Estimates from a network trained on simulations for possibly hypothetical materials (not calculations).

crystal; method; remark; mean bond distance [Å]
a-Si0.59Ca0.22La0.12Mg0.07O1.1N0.37; ML-r2SCAN+rVV10; a learned potential made the glass; 2.05
a-ZnO-WO3-Ga2O3 (molar ratio 67.8:23:9.3); ML-r2SCAN+rVV10; a learned potential made the glass; 1.93
amorphous As27In17Te32Se24; ML-r2SCAN+rVV10; a learned potential made the glass; 2.68
a-Se65S19P16; ML-r2SCAN+rVV10; a learned potential made the glass; 2.27
a-SrO-La2O3-HfO2-Nb2O5 (molar ratio 49.1:16:28.2:6.7); ML-r2SCAN+rVV10; a learned potential made the glass; 2.37
a-Se45In38S17; ML-r2SCAN+rVV10; a learned potential made the glass; 2.61
a-ZnO-In2O3-GeO2 (molar ratio 69:14.9:16.1); ML-r2SCAN+rVV10; a learned potential made the glass; 2.01
a-B54N46 (density 2.659 g/cm³); ML-r2SCAN+rVV10; a learned potential made the glass; 1.52
a-SiO2-In2O3 (molar ratio 94.7:5.3); ML-r2SCAN+rVV10; a learned potential made the glass; 1.68
a-Se77Ag14Ga9; ML-r2SCAN+rVV10; a learned potential made the glass; 2.52
Ir67B23Mo10 metallic glass; ML-DFT (r2SCAN); a learned potential made the glass; 2.63
a-GeO0.8N0.8; ML-r2SCAN+rVV10; a learned potential made the glass; 1.88